Estimates for ideal, clean interfaces

Within ML-r2SCAN+rVV10, K2S3(110) (Cmc21) covered by DyH2(111) (Fm-3m) (remark: this method failed a lab check: work of separation) is found to have a work of interfacial separation of 0.95 J m-2.

Within ML-r2SCAN+rVV10, BiOCl(001) (P4/nmm) covered by NbAu2(10-10) (P6/mmm) (remark: this method failed a lab check: work of separation) is found to have a work of interfacial separation of 1.46 J m-2.

Hf(0001) on HfO2(001) (baddeleyite structure) was studied in ML-r2SCAN+rVV10 (remark: this method failed a lab check: a work of adhesion's change between two substrates), where its work of separation (WoS) equals 2.63 J m-2.

Within ML-r2SCAN+rVV10, NbRu(110) (P4/mmm) covered by In(110) (I4/mmm) is found to have a work of interfacial separation of 2.8 J m-2.